- Cs4Cu4OCl10 (space group Pca21): ML-r2SCAN+U largest atomic moment 0.65 μB
- BaO9P2V2 (space group C2), at 300 K: ML-r2SCAN+U tunnelling percent of conductivity 10.4
- ilmenite-type calcium stannate (01-12) on a zinc gallate (111) substrate: ML-r2SCAN+rVV10 with HSE06 band edges conduction offset (film less substrate) -0.10 eV
- Mo8P3Sb9Ta8W4 (space group P-43m): ML-r2SCAN meta-GGA interband ε2 (1.5 eV) 27.1
- Ge5Pr4Pt6Sn5 (space group Ibam): ML-r2SCAN meta-GGA states at Fermi level 0.344 per eV per atom
- F3GeO3Si (space group Fdd2): ML-r2SCAN meta-GGA electron density of states mass 8.1 m_e
- AlSnSe3 (space group P-31m): ML-r2SCAN+rVV10 and r2SCAN highest polar longitudinal frequency 328 cm-1
- BaCa3Rh (space group C2/m): ML-r2SCAN meta-GGA interband ε2 (3 eV) 5.44